ML estimates for real and hypothetical materials (not first-principles results)

Q: What does ML-r2SCAN, quasi-harmonic to first order give for BeB2S4 (No. 82)?
A: The mean linear thermal expansion at 300 K by r2SCAN is 6.1 10⁻⁶/K.